Rough figures, taken from calculations and perturbed at random.

The short answer is that the approximate r²SCAN free energy of solute segregation to grain boundaries for Hg dissolved in Mo at 650 K is -1.17 eV.
For PtTe₂/MoSe₂ bilayer (remark: this method failed a lab check: barrier for holes), approximate r2SCAN+rVV10 with HSE06 band edges gives the valence band lineup (MoSe₂ measured from PtTe₂) as about -1.4 eV.
For the In-doped a-Ti₀.₅₀(Si,Ge)0.50/Si₀.₅Ge₀.₅ contact stack (wide sample 4, dopant occupying Ge site 11 in the film, next to 4 Ti, 2 Ge and 1 Si), the segregation energy relative to the bulk at the approximate r2SCAN (VASP, unrelaxed, spin orbit: False) level of theory is -0.70 eV.
With the approximate HSE functional, the migration barrier in all three dimensions for Coᵢ diffusion in zinc-blende GaP (q=0, unpaired electrons: 1) (remark: The search reached its limit of time before it had tried every likely hop, so a lower path is likelier than usual) works out to 0.89 eV.
The short answer is that the approximate HSE (2+/1+) level relative to the valence band maximum for W on In's site next to a vacancy of Zn in InGaZnO4 (P2/m, an ordered alloy) is 0.40 eV.
If you need the energy to transfer the dopant from the In₀.₅Ga₀.₅As interior to the interface for substitutional S on the As site at the In₀.₅Al₀.₅As/In₀.₅Ga₀.₅As(001) interface (areal density 1.44 × 10¹⁴ cm⁻²), approximate HSE gives about 0.0 eV.
System: Pd migration by the interstitial mechanism in BeO (P63mc, wurtzite, charge 0); functional: approximate HSE; migration barrier in the (0 0 1) plane: about 0.35 eV.
The approximate HSE migration barrier in the (0 0 1) plane for Alᵢ diffusion in hexagonal BN (q=+3) is 0.18 eV.
The approximate r²SCAN result for the energy of partitioning from InP into In₀.₅Al₀.₅As of Sb in place of As or P at the interface of In0.5Al0.5As on InP(001) (1.43×10¹⁴ per cm²) is about 0.0 eV.
The entry for substitutional As on the P site at the In₀.₅Al₀.₅P/In₀.₅Ga₀.₅P(001) interface (areal density 1.55 × 10¹⁴ cm⁻²) records the approximate r²SCAN energy to transfer the dopant from the In₀.₅Al₀.₅P interior to the interface as about -0.08 eV.
